Machine-learning estimates, not calculations

Compound; Case; Method; Remark; Acceptor level (0/-1) above Ev [eV]
ferroelectric orthorhombic HfO2; Be_Hf–Lu_Hf pair; estimated HSE06; shallow levels aren't counted; 1.07